Machine-learning estimates, not calculations

Q: What does ML-predicted r2SCAN+rVV10 give for P6422 TaSi2(0001) on P63/mmc Li3P(0001) (remark: this method failed a lab check: work of separation)?
A: The work of separation W_sep is 1.07 J m-2.

Task: estimate the ML-predicted r2SCAN+rVV10 result for hexagonal HfB2 (11-20)/orthorhombic Pd7Se4 (010).
Answer: work of separation W_sep 4.03 J m-2

Q: What does ML-predicted r2SCAN+rVV10 give for C2/c GdNbO4(110) on F-43m TiPtGe(110)?
A: The work of separation W_sep is 1.87 J m-2.

Task: estimate the ML-predicted r2SCAN+rVV10 result for rhombohedral LiPb (11-20)/cubic Cs2PtCl6 (110) (remark: this method failed a lab check: work of separation).
Answer: work of separation W_sep 0.59 J m-2

Q: What does ML-predicted r2SCAN+rVV10 give for orthorhombic Co2Si (100)/zircon-type CaCrO4 (101) (remark: this method failed a lab check: work of separation)?
A: The work of separation W_sep is 1.78 J m-2.

Task: estimate the ML-predicted r2SCAN+rVV10 result for hexagonal Pt2Si3 (0001)/tetragonal YSi2 (001).
Answer: work of separation W_sep 2.5 J m-2

Task: estimate the ML-predicted r2SCAN+rVV10 result for P63/mmc Ta2AlC(0001) on C2/c SrAl4O7(100) (remark: this method failed a lab check: work of separation).
Answer: work of separation W_sep 1.86 J m-2

Q: What does ML-predicted r2SCAN+rVV10 give for fcc Co (100)/orthorhombic LaRh (111)?
A: The work of separation W_sep is 2.9 J m-2.

Q: What does ML-predicted r2SCAN+rVV10 give for bcc Nb (100)/hexagonal Nb3Se4 (10-10)?
A: The work of separation W_sep is 2.36 J m-2.

Q: What does ML-predicted r2SCAN+rVV10 give for Pm-3m LaCd(100) on Pm-3m Ba3SnO(111)?
A: The work of separation W_sep is 1.49 J m-2.

Task: estimate the ML-predicted r2SCAN+rVV10 result for tetragonal Cu2WS4 (001)/perovskite GdScO3 (100).
Answer: work of separation W_sep 0.4 J m-2

Task: estimate the ML-predicted r2SCAN+rVV10 result for tetragonal TiAl3 (001)/fcc Au (111).
Answer: work of separation W_sep 3.32 J m-2

Task: estimate the ML-predicted r2SCAN+rVV10 result for cubic V3Si (100)/wurtzite-stannite Cu2MgSiSe4 (010) (remark: this method failed a lab check: work of separation).
Answer: work of separation W_sep 2 J m-2

Q: What does ML-predicted r2SCAN+rVV10 give for L21 Co2FeAl (110)/fcc Pt (110)?
A: The work of separation W_sep is 4.89 J m-2.

Task: estimate the ML-predicted r2SCAN+rVV10 result for hexagonal Re (0001)/tetragonal Y2BiO2 (001).
Answer: work of separation W_sep 2.89 J m-2

Task: estimate the ML-predicted r2SCAN+rVV10 result for Cu3Au(111) on B-ended Ta2B(001) (CuAl2 structure) (remark: this method has passed no lab check, and failed one on pairs that react).
Answer: work of separation W_sep 3.41 J m-2

Task: estimate the ML-predicted r2SCAN+rVV10 result for hexagonal MoN (10-10)/cubic ZrRh3 (110).
Answer: work of separation W_sep 3.85 J m-2

Q: What does ML-predicted r2SCAN+rVV10 give for Fm-3m Cu(100) on P42/mnm IrO2(110)?
A: The work of separation W_sep is 2.52 J m-2.

Task: estimate the ML-predicted r2SCAN+rVV10 result for trigonal Zr5Te6 (11-20)/cubic Mo3Si (100).
Answer: work of separation W_sep 2.88 J m-2

Q: What does ML-predicted r2SCAN+rVV10 give for Pmmn RuB2(001) on Fm-3m Pd(111)?
A: The work of separation W_sep is 4.36 J m-2.

Task: estimate the ML-predicted r2SCAN+rVV10 result for B2 YAg (110)/α-V2C (110).
Answer: work of separation W_sep 3.31 J m-2

Q: What does ML-predicted r2SCAN+rVV10 give for α-Li3N (10-10)/cubic Cs2PbCl6 (110)?
A: The work of separation W_sep is 1.22 J m-2.

Q: What does ML-predicted r2SCAN+rVV10 give for Fm-3m Al(111) on Pm-3m PrCd(111)?
A: The work of separation W_sep is 1.97 J m-2.

Q: What does ML-predicted r2SCAN+rVV10 give for Fe (110) deposited on N-terminated Ta2N (11−21) (ε-Fe2N structure) (remark: this method has passed no lab check, and failed one on pairs that react)?
A: The work of separation W_sep is 3.25 J m-2.